Compound; Space group; Case; Method; Remark; Result
Sm2Ge2O7; No. 227; -; ML-r2SCAN meta-GGA; -; highest phonon frequency 754 cm-1
cubic ScS (100)/cubic Ca2Nb2O7 (110) junction; -; -; ML-r2SCAN+rVV10; -; interface dipole -0.50 eV
indium titanium oxide (In2Ti2O7); No. 12; magnesium substitutional on indium; ML-DD-RSH-CAM; further charges may be stable; transition level below conduction band (0/-1) 4.27 eV
Hg3ThTe2Cl6; P21/c; -; ML-r2SCAN+rVV10; -; bulk over shear modulus 2.63
Ca8MgCoBi6O24; No. 160; -; ML-r2SCAN meta-GGA; -; rms Fermi velocity 1.88 ×10⁵ m/s
C6H5MoO2S3; No. 14; -; ML-r2SCAN meta-GGA; -; r2SCAN gap without the coupling 1.39 eV
aluminum chromium oxide (Al19CrO30); No. 1; -; ML-r2SCAN+U; -; elastic constant (C66) 161.2 GPa
potassium lanthanum fluoride (KLa3F10); No. 225; -; ML-r2SCAN meta-GGA; -; mean phonon frequency 218 cm-1
hexagonal CoSn (0001)/cubic AlAs (110) junction; -; -; ML-r2SCAN+rVV10; -; shortest distance across 2.27 Å
Zr2ZnGa2 intermetallic; No. 12; -; ML-r2SCAN meta-GGA; -; colour CIELAB (L*) 73.5
Ag2CdGeSeS3; No. 8; -; ML-r2SCAN meta-GGA; -; largest thickness coupling k2 1.32 %
Si3P4; No. 215; carbon substitutional on phosphorus, at the allowed chemical potentials that minimize its formation energy; ML-r2SCAN with HSE06 band edges; further charges may be stable; formation energy with Fermi level at valence band top (charge 0) 2.24 eV
calcium bismuth antimonide (Ca4Bi2Sb); No. 122; -; ML-DFT (PBEsol); -; density 5.45 g/cm³
I4/mcm W5Si3(110) on Cmcm YGe(010); -; -; ML-r2SCAN+rVV10; -; contact potential 1.95 eV
bismuth rhodium aluminum oxide (Bi2Rh2Al2O9); No. 55; at a temperature of 300 K; ML-r2SCAN meta-GGA; -; frequency below which heat is carried (90%) 208 cm-1
lanthanum palladium germanide (LaPdGe3); No. 63; -; ML-r2SCAN meta-GGA; -; Young's modulus 111 GPa